Predictions of a model fitted to DFT for possibly hypothetical materials (not first-principles results).

| Crystal | Space group | Theory | Maximum e_33 over all directions [C/m2] |
|---|---|---|---|
| Ba2YCu2GaO7 | Ima2, No. 46 | ML-r2SCAN+U and HSE06 | 0.5 |
| SrAl10O16 | R3m, No. 160 | ML-DFT (r2SCAN) | 1.0 |
| Cd2OSe | I-42d, No. 122 | ML-DFT (r2SCAN) | 0.5 |
| BeSnAsP | I212121, No. 24 | ML-DFT (r2SCAN) | 0.1 |
| AgZnAlTe3 | Cm, No. 8 | ML-r2SCAN+rVV10 and r2SCAN | 0.1 |
| Ag2MgGeSe4 | I-42m, No. 121 | ML-r2SCAN+rVV10 and r2SCAN | 0.2 |
| BaSiMnO4 | I4mm, No. 107 | ML-r2SCAN+U and HSE06 | 0.5 |
| RaZn2Cd3Te2S4 | Pna21, No. 33 | ML-r2SCAN+rVV10 and r2SCAN | 0.3 |